Estimated by a model fitted to DFT

estimated HSE06 run on 2H-aluminum nitride, (Na(i)–W(Al)) defect complex (remark: shallow levels aren't counted) finished: transition level below conduction band (+3/+2) = 3.72 eV
ML-HSE06 run on C-type Y₂O₃, substitutional Mn on the Y site paired with substitutional F on the O site (remark: shallow levels aren't counted) finished: transition level below conduction band (+2/+1) = 4.26 eV
ML-estimated HSE06 run on wurtzite GaN (space group P63mc), Ge on Ga's site next to Mn on Ga's site (remark: shallow levels aren't counted) finished: transition level below conduction band (+1/0) = 2.03 eV